Within ML-r2SCAN+rVV10 with HSE06 band edges, the tetragonal zinc phosphide (100)/orthorhombic TiP2S6 (100) heterointerface is found to have a VBO (film relative to the substrate) of 1.7 eV.
the cubic bismuth orthosilicate (110)/tetragonal Ba2ZnN2 (101) heterointerface was studied in ML-r2SCAN+rVV10 with HSE06 band edges, where its VBO (film relative to the substrate) equals -2.5 eV.
Within ML-r2SCAN+rVV10 with HSE06 band edges, P-3m1 Ge2Sb2Te5(0001) on P21/m TiS3(101) is found to have a VBO (film relative to the substrate) of 0.7 eV.
the rhombohedral chromium tribromide (0001)/rhombohedral CaPdF6 (01-12) heterointerface was studied in ML-r2SCAN+rVV10 with HSE06 band edges, where its VBO (film relative to the substrate) equals 2.5 eV.
Within ML-r2SCAN+rVV10 with HSE06 band edges, F-43m CdS(111)B on R-3m KLaS2(0001), fit 3 is found to have a VBO (film relative to the substrate) of 0.5 eV.
the palmierite-type barium orthovanadate (0001)/rhombohedral calcium cyanamide (01-12) heterointerface, fit 2 was studied in ML-r2SCAN+rVV10 with HSE06 band edges, where its VBO (film relative to the substrate) equals -1.7 eV.
Within ML-r2SCAN+rVV10 with HSE06 band edges, the monoclinic Cu2SiS3 (010)/tetragonal lanthanum copper oxyselenide (102) heterointerface is found to have a VBO (film relative to the substrate) of -0.3 eV.
the ferroelectric orthorhombic zirconia (110)/cubic Li2AgSb (100) heterointerface was studied in ML-r2SCAN+rVV10 with HSE06 band edges, where its VBO (film relative to the substrate) equals -4.9 eV.
Within ML-r2SCAN+rVV10 with HSE06 band edges, the cubic barium zirconate (100)/trigonal InSiTe3 (0001) heterointerface is found to have a VBO (film relative to the substrate) of -0.7 eV.
Within ML-r2SCAN+rVV10 with HSE06 band edges, the monoclinic zirconium trisulfide (001)/columbite calcium metaniobate (100) heterointerface, fit 2 is found to have a VBO (film relative to the substrate) of -1.0 eV.
the anti-Ruddlesden-Popper Ca4P2O (101)/cubic titanium nickel tin (100) heterointerface, fit 2 was studied in ML-r2SCAN+rVV10 with HSE06 band edges, where its VBO (film relative to the substrate) equals -0.7 eV.
the rock-salt magnesium oxide (100)/tetragonal potassium tetrachloropalladate(II) (100) heterointerface was studied in ML-r2SCAN+rVV10 with HSE06 band edges, where its VBO (film relative to the substrate) equals 0.0 eV.
the aragonite-type lanthanum borate (011)/cubic gallium arsenide (110) heterointerface was studied in ML-r2SCAN+rVV10 with HSE06 band edges, where its VBO (film relative to the substrate) equals -2.5 eV.
Within ML-r2SCAN+rVV10 with HSE06 band edges, the orthorhombic strontium bismuth tantalate (100)/tetragonal K2HgO2 (001) heterointerface is found to have a VBO (film relative to the substrate) of -1.7 eV.
the tetragonal Ba4Sb2O (101)/rhombohedral yttrium oxyfluoride (01-12) heterointerface was studied in ML-r2SCAN+rVV10 with HSE06 band edges, where its VBO (film relative to the substrate) equals 4.8 eV.
the orthorhombic thallium fluoroberyllate (001)/rhombohedral MgB9N (0001) heterointerface was studied in ML-r2SCAN+rVV10 with HSE06 band edges, where its VBO (film relative to the substrate) equals -2.4 eV.
the cubic cadmium sulfide (111)A/orthorhombic Ba2ZnSb2 (010) heterointerface was studied in ML-r2SCAN+rVV10 with HSE06 band edges, where its VBO (film relative to the substrate) equals -1.8 eV.
Within ML-r2SCAN+rVV10 with HSE06 band edges, the cubic indium arsenide (110)/rock-salt holmium nitride (100) heterointerface, fit 2 (remark: 4f levels left out) is found to have a VBO (film relative to the substrate) of 0.1 eV.
Within ML-r2SCAN+rVV10 with HSE06 band edges, Fm-3m Li2Se(110) on Fd-3m Si(100) is found to have a VBO (film relative to the substrate) of -2.0 eV.
the orthorhombic ruthenium diphosphide (101)/kesterite CZTS (001) heterointerface, fit 2 was studied in ML-r2SCAN+rVV10 with HSE06 band edges, where its VBO (film relative to the substrate) equals 0.2 eV.
Within ML-r2SCAN+rVV10 with HSE06 band edges, P21/c Ba3As14(010) on Fm-3m RbCl(100), fit 2 is found to have a VBO (film relative to the substrate) of 2.5 eV.
Within ML-r2SCAN+rVV10 with HSE06 band edges, P-4m2 HgCdTe2(001) [zincblende (100)] on Pm-3m RbAu(110) is found to have a VBO (film relative to the substrate) of -0.7 eV.
Within ML-r2SCAN+rVV10 with HSE06 band edges, the cubic strontium oxide (100)/zinc-blende beryllium telluride (110) heterointerface is found to have a VBO (film relative to the substrate) of 0.4 eV.
the tetragonal thorium oxyselenide (001)/rhombohedral calcium carbonate (10-14) heterointerface was studied in ML-r2SCAN+rVV10 with HSE06 band edges, where its VBO (film relative to the substrate) equals 2.0 eV.